# A fitted model's guesses for possibly hypothetical materials

ML-DFT (r2SCAN) predicts that a neutral missing gallium atom in Mg7Al12Ga14Pd2 in Pc (Ga-rich) has a formation energy E_f of 0.05 eV.